Note: every value here is a machine-learned estimate of the named method's result; none was calculated or measured. Some random noise has been added.

ML-estimated HSE06 puts the pair binding energy for the first-neighbour pair formed by a single Ba atom replacing Ge and substitutional Pt in Ge (remark: all defects neutral) at 1.23 eV.
For the trap binding energy (last interstitial only, all species neutral, positive if trapped) of the dopant-decorated vacancy InV in germanium after capturing the Co_i defect, ML-estimated HSE06 yields about 3.0 eV.
If ML-estimated HSE06 is used for the nearest-neighbour configuration of Y at a site normally held by Si and interstitial Sc in Si, the resulting neutral-state binding energy is 2.4 eV.
Q: What is the ML-estimated HSE06 binding energy (neutral pair relative to its separate neutral parts, positive if bound) for a single Ti interstitial and a single Cl atom replacing Ge in adjacent positions in the Ge lattice? A: 2.22 eV.
[ML-estimated HSE06] The pair binding energy for an extra W atom between lattice sites and an interstitial Pt atom side by side in SiGe, ordered as zinc blende (the real alloy is random) (remark: all defects neutral) is 0.8 eV.
At the ML-estimated HSE06 level, the binding energy (separated minus paired, all defects neutral) for germanium containing Si on the Ge sublattice and interstitial O as nearest neighbours is 0.77 eV.
The ML-estimated HSE06 prediction for the pair binding energy (neutral charge states, negative if unbound) of an extra S atom between lattice sites with the C interstitial as its nearest neighbour in SiGe, ordered as zinc blende (the real alloy is random) is about 2.18 eV.
Modelling a defect pair in Si (Fd-3m) with Y on a host lattice site next to one W atom in place of a host Si atom with ML-estimated HSE06, one finds that the binding energy (energy released when two neutral defects form a neutral pair) is about 2.74 eV.
For a single B interstitial added to a monovacancy with three Bi substituted in its first shell in Si (remark: all defects neutral), the ML-estimated HSE06 interstitial-to-cluster binding energy is 3.6 eV.
In this work, the attachment energy (one extra neutral interstitial joining a neutral cluster, positive if bound) for a single Li interstitial trapped by the vacancy-dopant cluster Al4V in Ge (Fd-3m) at the ML-estimated HSE06 level is about 0.97 eV.
Within the ML-estimated HSE06 approximation, the interstitial trapping energy (energy before capture minus energy after, neutral charge states throughout) for interstitial Hf held at a cluster of three Sn substituted next to a vacancy in Ge (Fd-3m) takes the value 2.2 eV.
At the ML-estimated HSE06 level, the total binding energy for the dopant-decorated vacancy BiN3V in Ge (remark: all defects neutral) is 7.1 eV.
Property: pair binding energy (neutral charge states, negative if unbound); system: SiGe containing an extra O atom between lattice sites and O occupying one Ge site as nearest neighbours; ML-estimated HSE06 value: 2.77 eV.
In ML-estimated HSE06, the trap binding energy (last interstitial only, all species neutral, positive if trapped) associated with an interstitial Cu atom trapped by the dopant-decorated vacancy TeV in silicon is 3.6 eV.
The predicted incremental interstitial binding energy for C at an interstitial site held at a complex of one vacancy and two Ge on adjoining lattice sites in silicon (remark: all defects neutral), using ML-estimated HSE06, is 5.6 eV.
